Machine-learning estimates for materials that may not exist (not calculations):

ML-r²SCAN+rVV10 run on ordered ScTe0.8Se0.2 [No. 139], neutral V_Se defect, μ_Se at the Se-rich limit finished: defect formation energy = 4.05 eV
ML-r²SCAN+rVV10 run on NaGaAl2As2Se2 [P-4m2], neutral Na vacancy, Na-rich finished: defect formation energy = 2.15 eV
ML-r²SCAN run on InZr3N5 [No. 63], neutral V_N defect, μ_N at the N-rich limit finished: defect formation energy = 1.31 eV
ML-r²SCAN run on HfNi2Ga2 [No. 139], neutral V_Ga defect, μ_Ga at the Ga-rich limit finished: defect formation energy = 1.93 eV
ML-r²SCAN+rVV10 run on BeAlAsTe [P63mc], neutral As vacancy, As-rich finished: defect formation energy = 4.39 eV
ML-r²SCAN+rVV10 run on ordered Al1.5In0.5S [No. 12], neutral V_S defect, μ_S at the S-rich limit finished: defect formation energy = 3.43 eV
ML-r²SCAN+rVV10 run on SrNd4Se6 [No. 63], neutral V_Se defect, μ_Se at the Se-rich limit finished: defect formation energy = 4.44 eV
ML-r²SCAN+rVV10 run on CsRhTeO6 [No. 149], neutral V_O defect, μ_O at the O-rich limit finished: defect formation energy = 1.85 eV
ML-r²SCAN run on Ag3IrO4 [No. 161], neutral V_O defect, μ_O at the O-rich limit finished: defect formation energy = 1.72 eV
ML-r²SCAN+rVV10 run on InGeS3 [No. 162], neutral V_Ge defect, μ_Ge at the Ge-rich limit finished: defect formation energy = 2.38 eV
ML-r²SCAN run on Ta3Sb9Se12S4 [P63/m], neutral S vacancy, S-rich finished: defect formation energy = 2.24 eV
ML-r²SCAN run on Na4MnO4 [No. 42], neutral V_O defect, μ_O at the O-rich limit finished: defect formation energy = 3.49 eV
ML-r²SCAN+rVV10 run on LiCu2AsS4 [P213], neutral As vacancy, As-rich finished: defect formation energy = 2.36 eV
ML-r²SCAN run on K3Sc2V3O12 [No. 230], neutral v_O defect, μ_O at the O-rich limit finished: defect formation energy = 5.51 eV
ML-r²SCAN run on Zn3CuPt2 [No. 51], neutral V_Cu defect, μ_Cu at the Cu-rich limit finished: defect formation energy = 0.60 eV
ML-r²SCAN run on Y4Ge7 [C2221], neutral Y vacancy, Y-rich finished: defect formation energy = 3.61 eV
ML-r²SCAN run on Hf7Zr7V5Bi7As4 [No. 99], neutral v_Hf defect, μ_Hf at the Hf-rich limit finished: defect formation energy = 1.25 eV
ML-r²SCAN run on Be3SbN3 [P-6m2], neutral N vacancy, N-rich finished: defect formation energy = 3.02 eV
ML-r²SCAN run on Sb2O5 [No. 15], neutral V_O defect, μ_O at the O-rich limit finished: defect formation energy = 2.68 eV
ML-r²SCAN run on ZnIn2SnN4 [I-4], neutral N vacancy, N-rich finished: defect formation energy = 0.54 eV
ML-HSE06 run on alpha-Na2MoO4, neutral V_O defect, μ_O at the O-rich limit finished: defect formation energy = 5.19 eV
ML-r²SCAN+rVV10 run on Tl3Pm2ErO6 [P-1], neutral Tl vacancy, Tl-rich finished: defect formation energy = 1.88 eV
ML-r²SCAN run on CeCrN2 [No. 123], neutral V_Cr defect, μ_Cr at the Cr-rich limit finished: defect formation energy = 1.85 eV
ML-r²SCAN run on La6Pt5Zn [Cmmm], neutral La vacancy, La-rich finished: defect formation energy = 2.12 eV
ML-r²SCAN run on C4H10N3O5P [No. 2], neutral V_H defect, μ_H at the H-rich limit finished: defect formation energy = 2.21 eV
ML-r²SCAN run on Mn3SnSc [No. 221], neutral V_Sc defect, μ_Sc at the Sc-rich limit finished: defect formation energy = 1.94 eV
ML-r²SCAN+U run on Mg3Fe2O7 [No. 36], neutral V_Mg defect, μ_Mg at the Mg-rich limit finished: defect formation energy = 7.37 eV
ML-r²SCAN run on ordered Ba0.75Sr2.25Zn2Si2 [No. 71], neutral V_Si defect, μ_Si at the Si-rich limit finished: defect formation energy = 2.01 eV
ML-r²SCAN run on VPd2Au [No. 123], neutral v_Pd defect, μ_Pd at the Pd-rich limit finished: defect formation energy = 1.54 eV
ML-r²SCAN+rVV10 run on Cs3BiHo2Te6 [No. 12], neutral V_Ho defect, μ_Ho at the Ho-rich limit finished: defect formation energy = 7.37 eV
ML-r²SCAN run on NiAgN2 [P-3m1], neutral N vacancy, N-rich finished: defect formation energy = 0.42 eV
ML-r²SCAN run on Zr3CuN [No. 63], neutral V_N defect, μ_N at the N-rich limit finished: defect formation energy = 4.69 eV